1. Al0.4375In0.5625P/Ga0.1875In0.8125P heterojunction (substrate: Si0.34375Ge0.65625(001)): ML-HSE06 + spin-orbit coupling (remark: this method failed a lab check) valence band discontinuity ΔEv (positive if higher in In0.5625Al0.4375P) -0.3 eV
2. YCrO3 (001)/Ta (110) interface: ML-r2SCAN+rVV10 (remark: this method failed a lab check) ideal work of separation (W_sep) 3.2 J/m2
3. rhombohedral CaTiO3 (calcium titanate) (#148), Li incorporated on the Ca sublattice (Li_Ca): ML-DD-RSH-CAM (remark: further charges may be stable) trap level Et − Ev (0/-) 2.0 eV
4. non-crystalline Si0.71Zn0.12Al0.1Ti0.07O1.83: ML-r2SCAN+rVV10 (remark: a learned potential made the glass) material density 2.6 g/cm3
5. cubic Mn (manganese) (#229), dilute limit of Mo doping: ML-r2SCAN enthalpy of solution from the pure element 0.2 eV
6. amorphous Si46B42La12 oxide: ML-r2SCAN+rVV10 (remark: a learned potential made the glass) energy of formation from the elements -2.9 eV per atom
7. Ta2Zn2In (Cmmm), (111) surface: ML-r2SCAN work function Φ 4.4 eV
8. triclinic MgPd7Pt4 (#2): ML-r2SCAN estimated band gap Eg 0.0 eV